Surrogate-model predictions

compound	theory	remark	work of separation [J/m²]
tetragonal TiAl$_{3}$(001)/SiC(100) [F$\bar{4}$3m] stack	ML-r2SCAN+rVV10	this method failed a lab check: work of separation	4.95
cubic Nb$_{3}$Sn(110)/C15 YRh$_{2}$(110) stack	ML-r2SCAN+rVV10	-	5.76
tetragonal CuAl$_{2}$(110)/cubic SrF$_{2}$(111) stack	ML-r2SCAN+rVV10	this method failed a lab check: work of separation	0.63
L12 HfIr$_{3}$(100)/hexagonal Tm(10$\bar{1}$0) stack	ML-r2SCAN+rVV10	-	5
rhombohedral MgB$_{9}$N(0001)/hexagonal WS$_{2}$(0001) stack	ML-r2SCAN+rVV10	-	0.45
La(111) bonded to Sr-terminated SrHfO$_{3}$(010) (orthorhombic perovskite structure)	ML-r2SCAN+rVV10	this method failed a lab check: a work of adhesion's change between two substrates	1.26
hexagonal AuSn(10$\bar{1}$0)/fcc Th(111) stack	ML-r2SCAN+rVV10	-	2.43
TiAl(101) bonded to V$_{2}$C(110) (ζ-Fe2N structure)	ML-r2SCAN+rVV10	this method has passed no lab check, and failed one on pairs that react	4.02
I4/mmm VNi3(112) on Fm-3m Pd(100)	ML-r2SCAN+rVV10	-	4.44
Fm-3m TaN(100) on R-3m RbLaS2(0001)	ML-r2SCAN+rVV10	this method failed a lab check: work of separation	0.25
hexagonal Zr(0001)/tetragonal AgAlS$_{2}$(101) stack	ML-r2SCAN+rVV10	this method failed a lab check: work of separation	2.53
Fm-3m Ir(110) on P63/m LaBr3(10-10)	ML-r2SCAN+rVV10	this method failed a lab check: work of separation	0.81